Estimated by a model fitted to DFT

Compound & Method & Remark & Result \\
\hline
Ni2In3(10-10) [P-3m1]/Hf2Ge(101) [I4/mcm] & surrogate r2SCAN+rVV10 & - & work of interfacial separation 2.98 J m⁻² \\
TiB(001) [Pnma]/Sb2Te(0001) [P-3m1] & surrogate r2SCAN+rVV10 & - & work of interfacial separation 1.97 J m⁻² \\
Bi2O3(010) [P21/c]/CuGaS2(101) [I-42d] & surrogate r2SCAN+rVV10 & - & work of interfacial separation 0.4 J m⁻² \\
Ni(111) [Fm-3m]/TaRuSb(110) [F-43m] & surrogate r2SCAN+rVV10 & this method failed a lab check: work of separation & work of interfacial separation 3.95 J m⁻² \\
Mo2C(101) [Pbcn]/Ge4As2Te7(0001) [R-3m] & surrogate r2SCAN+rVV10 & this method failed a lab check: work of separation & work of interfacial separation 1.84 J m⁻² \\
PdSb2(111) [Pa-3]/ZrRu(111) [Pm-3m] & surrogate r2SCAN+rVV10 & - & work of interfacial separation 3.77 J m⁻² \\
Ti3Ge(110) [I-4]/Os(10-10) [P63/mmc] & surrogate r2SCAN+rVV10 & - & work of interfacial separation 4.93 J m⁻² \\
YB4(100) [P4/mbm]/BaH2(001) [Pnma] & surrogate r2SCAN+rVV10 & this method failed a lab check: work of separation & work of interfacial separation 2.5 J m⁻² \\
RuB2(001) [Pmmn]/Ru2B3(10-12) [P63/mmc] & surrogate r2SCAN+rVV10 & - & work of interfacial separation 4.91 J m⁻² \\
I4/mcm Pt3Ge(112) on Fm-3m ScSe(100) & surrogate r2SCAN+rVV10 & - & work of interfacial separation 2.43 J m⁻² \\
AgMg(110) on Ti-ended Ti2AlC(0001) (211 MAX structure) & surrogate r2SCAN+rVV10 & this method has passed no lab check, and failed one on pairs that react & work of separation (WoS) 3.15 J m⁻² \\
ZrTe(10-10) [P-6m2]/ZrSi2(010) [Cmcm] & surrogate r2SCAN+rVV10 & - & work of interfacial separation 2.05 J m⁻² \\